All results below come from a machine-learned surrogate that estimates what the named method would give; none is a calculation or measurement. Some random noise has been added.

The ML-predicted r2SCAN result for the solute segregation energy (energy with the dopant at its preferred interface site less that with it in the semiconductor) of the Ni3Sb/Si(111) interface with Bi on a host lattice site (remark: an idealized interface) is about -1.06 eV.
For the Al3Sc(111)/CaF2(111) (fluorite structure) junction incorporating N at 7.9 atoms per nm² (remark: not checked against measurements), the relaxed interfacial work of separation expected from ML-predicted r2SCAN is 1.1 J/m2.
The ML-predicted HSE06 pair binding energy (neutral charge states, negative if unbound) for the nearest-neighbour configuration of an interstitial B atom and a single P atom replacing Ti in tetragonal SrTiO3 is about 2.5 eV.
In the ML-predicted r2SCAN description of a single S interstitial at the boundary between Si(001) and a film of TaIr3 (remark: an idealized interface), the interfacial dopant segregation energy is -1.45 eV.
For the Sb(0001)/wurtzite-type AlN(11-20) interface after the addition of Mg at an areal density of 5.6 nm^-2 (remark: not checked against measurements), the relaxed interfacial work of separation expected from ML-predicted r2SCAN is about 0.9 J/m2.
ML-predicted HSE06 | bixbyite Sc2O3 containing one Al atom in an interstitial position and the P_O substitutional defect as nearest neighbours | binding energy (neutral pair relative to its separate neutral parts, positive if bound) | 4.33 eV
Here the neutral binding energy (referenced to the two isolated neutral defects, positive if pairing is favoured) for Zr at a site normally held by Al as a nearest neighbour of an interstitial Cu atom in Al2O3 (C2/m) is given by ML-predicted HSE06 as 0.67 eV.
Note on one Mo atom in place of a host Si atom adjacent to vanadium at a site normally held by Si in 3C-SiC: binding energy (cost of moving the two defects far apart, all species neutral) with ML-predicted HSE06 is about 1.88 eV.
In the ML-predicted r2SCAN+rVV10 description of the W(110)-on-Al2SiO5(001) (andalusite structure) interface carrying H at 0.67 monolayer coverage (remark: this method failed a lab check: a work of adhesion's change between two substrates), the relaxed film-substrate work of separation is 1.2 J/m².
